Machine-learning estimates, not calculations

{"formula": "m-hafnium oxide", "case": "complex of an O interstitial and a La-on-Hf substitution (O_i–La_Hf)", "xc": "ML-predicted HSE06", "complex binding energy (n-type limit, EF = Ec, positive means attraction) [eV]": 0.17}
{"formula": "baddeleyite (zirconia)", "case": "complex of a Sr-on-Zr substitution and an As-on-O substitution (Sr_Zr–As_O)", "xc": "ML-HSE06", "complex binding energy ((As_O–Sr_Zr)⁺³ from As_O⁺⁵ + Sr_Zr⁻², positive means attraction) [eV]": 2.84}
{"formula": "ZnS", "sg": "F-43m", "case": "Se migration by the interstitial mechanism, zinc-blende, charge 0", "xc": "ML-predicted HSE06", "migration barrier [eV]": 0.79}
{"formula": "cobalt disilicide", "sg": "Fm-3m", "case": "V_Co-mediated P_Co diffusion, fluorite-type", "xc": "ML-estimated r²SCAN", "migration barrier [eV]": 2.92}
{"formula": "BN", "sg": "F-43m", "case": "In on B's site next to interstitial H", "xc": "estimated HSE06", "remark": "shallow levels aren't counted", "transition level ε(+1/-1) measured from the VBM [eV]": 4.02}
{"formula": "2H-tungsten diselenide", "case": "complex of the W vacancy and a Ca-on-W substitution (V_W–Ca_W)", "xc": "estimated HSE06", "remark": "shallow levels aren't counted", "transition level ε(-2/-3) measured from the VBM [eV]": 1.3}
{"formula": "wurtzite GaN", "sg": "P63mc", "case": "Te on N's site next to interstitial Be", "xc": "ML-HSE06", "remark": "shallow levels aren't counted", "transition level ε(+3/+1) measured from the VBM [eV]": 2.82}
{"formula": "wurtzite aluminum nitride", "sg": "P63mc", "case": "complex of a Ti-on-Al substitution and a Fe-on-Al substitution (Ti_Al–Fe_Al)", "xc": "estimated HSE06", "complex binding energy (neutral defects, positive means attraction) [eV]": 1.01}
{"formula": "2H-tungsten disulfide", "sg": "P63/mmc", "case": "complex of a Zn-on-W substitution and a Sc-on-W substitution (Zn_W–Sc_W)", "xc": "ML-HSE06", "remark": "shallow levels aren't counted", "transition level ε(-2/-3) measured down from the CBM [eV]": 0.04}
{"formula": "tin dioxide", "sg": "P42/mnm", "case": "Pd_i migration, rutile, +3 charge state", "xc": "ML-predicted HSE06", "migration barrier [eV]": 0.96}
{"formula": "zinc-blende SiGe", "sg": "F-43m", "case": "complex of a Ga-on-Si substitution and an Al-on-Si substitution (Ga_Si–Al_Si), alloy in an ordered configuration", "xc": "surrogate HSE06", "complex binding energy ((Al_Si–Ga_Si)⁻² from Al_Si⁻¹ + Ga_Si⁻¹, positive means attraction) [eV]": -0.31}
{"formula": "ZB gallium arsenide", "case": "complex of a Zr-on-Ga substitution and a Ga antisite on the As site (Zr_Ga–Ga_As)", "xc": "ML-predicted HSE06", "remark": "shallow levels aren't counted", "transition level ε(+1/0) measured down from the CBM [eV]": 1.18}